Machine-learning estimates, not calculations

Vacancy-mediated Cd diffusion in SiC (F-43m) (3C, on Si's site, paired with a vacancy of Si, charge -4) was studied in surrogate HSE06, where its rate-limiting migration barrier equals 4.26 eV.